A fitted model's guesses for real and hypothetical materials (not simulated directly)

When Ti4PN3 (01-18) [R-3m] is calculated with ML-RPBE, the ΔE_ads(OH) at the RPBE level is -1.0 eV.